Values estimated by a neural network for materials that may not exist (not first-principles results):

We ran ML-HSE06 on C13H19NO2 (space group P-1) and found that its predicted band gap Eg is 4.60 eV.

We ran ML-HSE06 on v_Ag in Ag47 S24 Sb1 (space group Amm2) (remark: further charges may be stable) and found that its acceptor level (-1/0) above Ev is 0.08 eV.

We ran ML-r²SCAN+rVV10 with HSE06 band edges on v_S in B8 Cd1 S16 Sr3 (space group I4/m) (remark: further charges may be stable) and found that its acceptor level (-1/0) above Ev is 2.80 eV.

When Cl24 Cs8 Mo3 Na4 Sc1 (space group P-1) is calculated with ML-HSE06, the predicted band gap Eg is 3.33 eV.

We ran ML-r2SCAN on Ho1 Mo4 Nb3 Pt3 V4 (space group P1) and found that its Drude plasma energy ħΩ_p is 2.50 eV.

When Al2 Cd2 Sn1 Te6 (space group R3m) is calculated with an ML model of an optimally tuned hybrid with spin-orbit coupling, the predicted band gap Eg is 1.52 eV.

We ran an ML model of the study of adsorption in HSE06 (starting from r²SCAN's structures) on the (110) surface plane of In1 N2 Ti1 (space group P4/mmm) and found that its NH3 adsorption energy (HSE06) is -0.66 eV.

We ran ML-r2SCAN on a crystalline Ti3Zn gate electrode on amorphous ZrO2, with 4.5 O/nm² at the interface (remark: a learned potential made the glass; this method failed a lab check) and found that its WF_eff is 3.62 eV.

When KV6Se8 (space group P-3) is calculated with ML-r2SCAN, the B0 is 57 GPa.

We ran ML-r²SCAN+rVV10 with HSE06 band edges on TaNi3(001)/CaMg2Sb2(10-11) (remark: this method failed a lab check) and found that its electron injection barrier is 0.54 eV.

When Fe15As (space group Pm-3m) is calculated with ML-r2SCAN, the average linear thermal expansivity at T = 300 K is 12.6 ppm/K.

When Ag and Rh on each other's sites in Ag3 Rh1 (space group Pm-3m) (charge: 0) is calculated with ML-r2SCAN, the energy required to interchange two atoms on nearby lattice sites is -0.15 eV.

We ran ML-r²SCAN+rVV10 on Mo2 O11 V2 (space group P21/m) and found that its formation energy is -2.23 eV per atom.

We ran an ML model of the study of adsorption in HSE06+D4 (starting from r²SCAN+rVV10's structures) on the (0001) surface plane of Au1 Ga1 V2 (space group P63/mmc) and found that its E_ads(S) from HSE06+D4 is -2.62 eV.

When Ag5 Cl2 F5 (space group P-1) is calculated with ML-r2SCAN, the Drude plasma energy ħΩ_p is 1.28 eV.

When C20H20CuN10O8 (space group P-1) is calculated with ML-r2SCAN, the B0 is 17.1 GPa.

When H_i in Mo2 Na2 P1 Rb1 S12 (space group Pna21) is calculated with an ML model of the study of a defect (r²SCAN, against HSE06's band edges, with one trapped carrier's self-interaction removed) (remark: further charges may be stable), the formation energy of the defect with the Fermi level at mid-gap, under growth conditions that favour it is 1.26 eV.

We ran ML-r2SCAN on amorphous Hf0.61Si0.39OxNy (N/(N+O) = 0.68) (remark: a learned potential made the glass) and found that its static dielectric constant is 18.0.

When Cu5 Ge2 Mg1 (space group P4/mmm) is calculated with ML-r2SCAN, the bulk resistivity at room temperature is 9.9 micro-ohm cm.

When the Sr2Ta2O7(010)/Bi2Te3(0001) interface is calculated with ML-r²SCAN+rVV10 (remark: this method failed a lab check), the work of separation W_sep is 0.33 J/m².

When monolayer BiOBr on Td-WTe2 is calculated with ML-r²SCAN+rVV10, the work of adhesion W_adh for rigid separation is 0.21 J/m².

When a Pb(001) coating on thortveitite-structured Y2Si2O7(111) is calculated with ML-r²SCAN+rVV10 (remark: this method failed a lab check), the work of separation W_sep is 0.39 J/m².

We ran ML-r2SCAN on Li4 Mo1 O6 Pb1 (space group C2) and found that its effective mass of holes is 2.25 mₑ.

When F6 Ga1 Na1 Pd1 (space group P-31c) (at 300 kelvin) is calculated with ML-r2SCAN, the kL (no isotope scattering) is 3.3 W m-1 K-1.

We ran ML-r2SCAN on Al1 Ga1 S4 Sn1 (space group I-4) and found that its average electron effective mass is 0.94 mₑ.

We ran ML-r²SCAN+rVV10 on Bi4 Li1 Sc4 Te16 Tl7 (space group R-3m) and found that its shear modulus is 23.1 GPa.

When the (100) surface of NbOsSb (space group F-43m) (from the bulk band edges) is calculated with ML-HSE06, the ionization potential is 4.40 eV.

When neutral v_Zn in ordered AuCd0.5Zn0.5 (space group P4/mmm) (Zn-rich) is calculated with ML-r2SCAN, the ΔEf is 0.47 eV.

We ran ML-r²SCAN+rVV10 on a Ru(0001) coating on calcite-structured CaCO3(10−14) (remark: this method failed a lab check) and found that its work of separation W_sep is 0.83 J/m².

When C2H5ClZn (space group Pbca) is calculated with ML-r²SCAN+rVV10, the average electron effective mass is 0.76 mₑ.

We ran ML-HSE06 + spin-orbit coupling on MgS0.875Se0.0625Te0.0625/Zn0.8125Mg0.1875S0.1875Se0.8125 on Ge(110) (remark: this method failed a lab check) and found that its band offset VBM(MgS0.875Se0.0625Te0.0625) − VBM(Zn0.8125Mg0.1875S0.1875Se0.8125) is -0.55 eV.

When C3H16Cd2N2Sb14S3 (space group P-1) is calculated with ML-r²SCAN+rVV10, the average electron effective mass is 0.62 mₑ.